{"compound": "Ni₂GaS₄", "space_group": "Fd3̄m", "method": "ML-DFT-r2SCAN", "rms Fermi velocity [×10⁵ m/s]": 2.65}